Mg2Sm5Bi4 in P2/m
functional: ML-r2SCAN+rVV10
localised surface plasmon Q factor (−ε1/ε2) for 633 nm light: 0.01

tetragonal Al2CaGa in P4/mmm
functional: ML-r²SCAN
localised surface plasmon Q factor (−ε1/ε2) for 633 nm light: 0.51

TaNbPt in Fmm2
functional: ML-r²SCAN
localised surface plasmon Q factor (−ε1/ε2) for 633 nm light: 0.10

orthorhombic Ga5Mg2Rh in Cmcm
functional: ML-r²SCAN
localised surface plasmon Q factor (−ε1/ε2) for 633 nm light: 0.34

tetragonal CaNb8Ni4 in I4/mmm
functional: ML-r²SCAN
localised surface plasmon Q factor (−ε1/ε2) for 633 nm light: 0.12

rhombohedral Ge2Mo3PdRe6Ti11 in R3m
functional: ML-r²SCAN
localised surface plasmon Q factor (−ε1/ε2) for 633 nm light: 0.00

Au7Sb in C2/m
functional: ML-r²SCAN
localised surface plasmon Q factor (−ε1/ε2) for 633 nm light: 0.98

monoclinic Al2Co2La7Y3 in C2
functional: ML-r²SCAN
localised surface plasmon Q factor (−ε1/ε2) for 633 nm light: 0.16

tetragonal Ag3Au12Nb in P4/mmm
functional: ML-r²SCAN
localised surface plasmon Q factor (−ε1/ε2) for 633 nm light: 1.14

orthorhombic PdRhSr2Ti4 in Amm2
functional: ML-r²SCAN
localised surface plasmon Q factor (−ε1/ε2) for 633 nm light: 0.10

monoclinic AlMg2N in C2/c
functional: ML-r²SCAN
localised surface plasmon Q factor (−ε1/ε2) for 633 nm light: 0.39

tetragonal Mo2NbTi in P4/mmm
functional: ML-r²SCAN
localised surface plasmon Q factor (−ε1/ε2) for 633 nm light: 0.17

trigonal CuMg2Mn2Ta2 in P-3m1
functional: ML-r2SCAN+rVV10
localised surface plasmon Q factor (−ε1/ε2) for 633 nm light: 0.09

tetragonal CaCoIn in I41md
functional: ML-r²SCAN
localised surface plasmon Q factor (−ε1/ε2) for 633 nm light: 0.30

tetragonal Fe2Rh2YZr14 in P4/mmm
functional: ML-r²SCAN
localised surface plasmon Q factor (−ε1/ε2) for 633 nm light: 0.18

monoclinic Ba20Ir2Mg5Zn3 in C2/m
functional: ML-r²SCAN
localised surface plasmon Q factor (−ε1/ε2) for 633 nm light: 0.54

monoclinic Ca2La8Pd in C2/m
functional: ML-r²SCAN
localised surface plasmon Q factor (−ε1/ε2) for 633 nm light: 0.62

monoclinic Ag2Hf2La2Pt in C2
functional: ML-r²SCAN
localised surface plasmon Q factor (−ε1/ε2) for 633 nm light: 0.19

trigonal Au4MgPd2 in P3m1
functional: ML-r²SCAN
localised surface plasmon Q factor (−ε1/ε2) for 633 nm light: 0.67

hexagonal C2InSnTa4 in P-6m2
functional: ML-r²SCAN
localised surface plasmon Q factor (−ε1/ε2) for 633 nm light: 0.06

tetragonal IrO4Os2Te2 in I41/amd
functional: ML-r²SCAN
localised surface plasmon Q factor (−ε1/ε2) for 633 nm light: 0.15

orthorhombic Au2DyMg6Pt2Tm in Pmc21
functional: ML-r²SCAN
localised surface plasmon Q factor (−ε1/ε2) for 633 nm light: 0.65

tetragonal AuMnPd2Y4 in I-4m2
functional: ML-r²SCAN
localised surface plasmon Q factor (−ε1/ε2) for 633 nm light: 0.43

orthorhombic InLa6Zn5 in Cmmm
functional: ML-r²SCAN
localised surface plasmon Q factor (−ε1/ε2) for 633 nm light: 0.21

ScSr2MgAu4 in Pmmm
functional: ML-r²SCAN
localised surface plasmon Q factor (−ε1/ε2) for 633 nm light: 0.75

tetragonal In7SiSr2 in P-4m2
functional: ML-r²SCAN
localised surface plasmon Q factor (−ε1/ε2) for 633 nm light: 0.09

Li3YMg4 in P4/mmm
functional: ML-r²SCAN
localised surface plasmon Q factor (−ε1/ε2) for 633 nm light: 0.74

Cu2Ni5Pt3 in Ibam
functional: ML-r²SCAN
localised surface plasmon Q factor (−ε1/ε2) for 633 nm light: 0.67

ScCo4Al in F-43m
functional: ML-r²SCAN
localised surface plasmon Q factor (−ε1/ε2) for 633 nm light: 0.28

monoclinic O2RhSe3Y6 in C2/m
functional: ML-r²SCAN
localised surface plasmon Q factor (−ε1/ε2) for 633 nm light: 0.08

tetragonal HfNi9Zr2 in P4/mmm
functional: ML-r²SCAN
localised surface plasmon Q factor (−ε1/ε2) for 633 nm light: 0.00

MgZr6Sc3In4 in Cmmm
functional: ML-r²SCAN
localised surface plasmon Q factor (−ε1/ε2) for 633 nm light: 0.11